Crystal  Symmetry  Functional  Real refractive index (589 nm)
orthorhombic I2Li5N  Immm  ML-r2SCAN shifted to the HSE06 gap  2.02
tetragonal ordered Ba0.5Ca0.5Te  P4/mmm  ML-r2SCAN+rVV10 shifted to the HSE06 gap  2.63
monoclinic GaGe2Nd5O13  P21/m  ML-r2SCAN shifted to the HSE06 gap  1.93
orthorhombic C2LiN4Sc  Pbcn  ML-r2SCAN shifted to the HSE06 gap  2.11